Output of a DFT surrogate for materials that may not exist (not first-principles results)

C12H18BrClO3 (space group P21) | ML-HSE06 | predicted bandgap: 5.36 eV
Zn9InAg21As2Pd (space group No. 127) | ML-HSE06 | predicted bandgap: 0.00 eV
CdAlSbTe (space group No. 25) | ML-HSE06 | predicted bandgap: 1.43 eV
Zn16TcGe15O48 (space group No. 1) | ML-PBE0 | predicted bandgap: 3.55 eV
KTlZrS3 (space group P21/m) | ML-G0W0 with spin-orbit coupling | predicted bandgap: 2.12 eV
Ca3Tm2Sc4Cu2Mo4O25 (space group No. 82) | ML-DD-r²SCANH with spin-orbit coupling (remark: 4f levels left out) | predicted bandgap: 1.91 eV
Sr2Mn2CoIrPtO12 (space group Pmn21) | ML-HSE06 | predicted bandgap: 1.43 eV
Mg2SeTe (space group No. 166) | ML-GW (G₀W₀@r²SCAN) | predicted bandgap: 2.00 eV
Sc5Ni2Au3Ge3Bi2 (space group No. 44) | ML-HSE06 | predicted bandgap: 0.05 eV
BaPd4F12 (space group No. 229) | ML-HSE06 | predicted bandgap: 0.00 eV
AlSn2Sb (space group No. 122) | ML-HSE06 with spin-orbit coupling | predicted bandgap: 0.44 eV
AgAl5S8 (space group No. 166) | an ML model of an optimally tuned hybrid with spin-orbit coupling | predicted bandgap: 2.72 eV
SmMoO4Br (space group No. 12) | ML-HSE06 (remark: 4f levels left out) | predicted bandgap: 2.81 eV
Sb11O16(PO4) (space group P1) | ML-HSE06 | predicted bandgap: 3.98 eV
Zr3CoGe3 (space group No. 12) | ML-HSE06 | predicted bandgap: 0.00 eV
KTlSiS3 (space group No. 12) | ML-HSE06 | predicted bandgap: 3.09 eV
LiTl3FeCo2Cl10 (space group No. 2) | ML-HSE06 | predicted bandgap: 3.49 eV
Cd14GeSe16 (space group No. 121) | ML-HSE06 | predicted bandgap: 1.32 eV
Mg8Cd15ZnSe16S8 (space group P1) | ML-HSEsol | predicted bandgap: 2.35 eV
Rb2ZrAs2S6 (space group P-3) | ML-HSE06 | predicted bandgap: 2.45 eV
RaBi2S4 (space group No. 62) | ML-HSE06 | predicted bandgap: 1.94 eV
Y2NiSiO6 (space group Pnma) | ML-HSE06 | predicted bandgap: 4.91 eV
Fr2AgCl3 (space group No. 62) | ML-PBE0 | predicted bandgap: 4.88 eV
Fr3K5Te4Pb2O10 (space group No. 7) | ML-HSE06 | predicted bandgap: 3.13 eV